Output of a DFT surrogate for materials that may not exist (not simulated directly).

According to ML-RPBE, the (010) face of GeCuSrSiS4 (Pc) has an adsorption energy of H by RPBE of 0.96 eV.
According to an ML model of the study of adsorption in HSE06 (starting from r²SCAN's structures), the (112) face of LaPdIn4 intermetallic (Cmcm) has an adsorption energy of S by HSE06 of -1.66 eV.
According to ML-RPBE, the (011) face of vanadium niobium oxide (V3Nb2O12) (Pbcn) has an adsorption energy of CO by RPBE of -0.56 eV.
At the ML model of the study of adsorption in HSE06+D4 (starting from r²SCAN's structures) level, the (103) face of ZrNbW6 intermetallic (P4/mmm) shows an adsorption energy of Cl by HSE06+D4 of -2.62 eV.
At the ML model of the study of adsorption in HSE06+D4 (starting from r²SCAN's structures) level, the (20-1) face of TiGe39C40 (Pm) shows an adsorption energy of H by HSE06+D4 of -1.18 eV.
At the ML-RPBE level, the (301) face of SmPd4Ag4 intermetallic (I4/mmm) shows an adsorption energy of H by RPBE of -0.32 eV.
At the ML model of the study of adsorption in HSE06 (starting from r²SCAN's structures) level, the (10-12) surface of NbAuAl (P63/mmc) shows an adsorption energy of NH3 by HSE06 of -1.13 eV.
According to ML-RPBE, the (001) face of nickel rhodium zinc germanide (Ni3Rh2ZnGe4) (P4/mmm) has an adsorption energy of H by RPBE of -0.01 eV.
According to an ML model of the study of adsorption in HSE06 (starting from r²SCAN's structures), the (111) face of AlCu4Sn intermetallic (F-43m) has an adsorption energy of S by HSE06 of -1.34 eV.
At the ML-RPBE level, the (101) face of La3MnGa3 intermetallic (C2/m) shows an adsorption energy of OH by RPBE of -1.81 eV.
According to an ML model of the study of adsorption in HSE06 (starting from r²SCAN's structures), the (001) face of Hf7Pd intermetallic (I4/mmm) has an adsorption energy of H by HSE06 of -0.95 eV.
At the ML-RPBE level, the (11-20) face of thorium ruthenium silicide (ThRu3Si2) (P63/mcm) shows an adsorption energy of OH by RPBE of -1.23 eV.
According to ML-RPBE, the (11-20) face of aluminum gallium nitride (Al4GaN3) (P63/mmc) has an adsorption energy of O by RPBE of -1.56 eV.
According to ML-RPBE, the (130) face of nickel aluminum sulfide (NiAl2S3) (Cmc21) has an adsorption energy of N by RPBE of 0.96 eV.
At the ML-RPBE level, the (131) face of titanium gallium phosphide (Ti5Ga2P2) (Cmce) shows an adsorption energy of O by RPBE of -2.69 eV.
According to ML-DFT-r2SCAN, the (001) face of Ba2SrAg intermetallic (Pmma) has an adsorption energy of H by r2SCAN of -0.64 eV.
According to ML-RPBE, the (100) face of ordered Hf0.75Zr0.25C (Pm-3m) has an adsorption energy of H by RPBE of -0.46 eV.
At the ML-DFT-r2SCAN level, the (013) surface of SrPt2 (Pnma) shows an adsorption energy of CO by r2SCAN of -2.45 eV.
According to ML-BEEF-vdW, on RPBE's structures, the (10-11) face of barium palladium phosphide (BaPdP) (P-6m2) has an adsorption energy of O by BEEF-vdW of -0.57 eV.
According to an ML model of the study of adsorption in HSE06 (starting from r²SCAN's structures), the (001) face of lanthanum aluminum vanadium oxide (La6AlVO13) (P21) has an adsorption energy of H by HSE06 of -0.73 eV.
According to ML-RPBE, the (111) surface of MnCe2Se4 (Fd-3m) has an adsorption energy of H by RPBE of 0.10 eV.
According to ML-RPBE, the (110) face of silver hafnium iridium oxide (Ag2HfIrO5) (Pm) has an adsorption energy of Cl by RPBE of -0.74 eV.
At the ML-RPBE level, the (011) face of V9In3Sn14Ge6C6 (Immm) shows an adsorption energy of H by RPBE of -0.03 eV.
At the ML-RPBE level, the (121) face of manganese rhenium oxide (MnReO5) (I-4) shows an adsorption energy of O by RPBE of 2.74 eV.
At the ML-RPBE level, the (100) face of zirconium carbide (ZrC) (Fm-3m) shows an adsorption energy of H by RPBE of -0.50 eV.
According to ML-RPBE, the (100) face of titanium tantalum nitride (Ti3TaN2) (Cmcm) has an adsorption energy of O by RPBE of -2.81 eV.
At the ML-RPBE level, the (11-20) surface of In6Ga5Ag5Bi2Pd12 (R-3m) shows an adsorption energy of S by RPBE of -0.67 eV.
According to an ML model of the study of adsorption in HSE06+D4 (starting from r²SCAN's structures), the (001) face of calcium nickel nitride (CaNiN) (P42/mmc) has an adsorption energy of CO by HSE06+D4 of -1.41 eV.
At the ML-BEEF-vdW, on RPBE's structures level, the (0001) face of Ti2Ni3Cu3 intermetallic (R32) shows an adsorption energy of OH by BEEF-vdW of -1.23 eV.
At the ML-DFT-r2SCAN level, the (201) face of Nb3IrIn intermetallic (P213) shows an adsorption energy of F by r2SCAN of -2.27 eV.
At the ML-RPBE level, the (10-14) face of bismuth cadmium selenide (Bi4CdSe7) (P-3m1) shows an adsorption energy of H by RPBE of 0.53 eV.
According to ML-DFT-r2SCAN, the (100) face of niobium germanide (Nb11Ge8) (Pnma) has an adsorption energy of Cl by r2SCAN of -2.49 eV.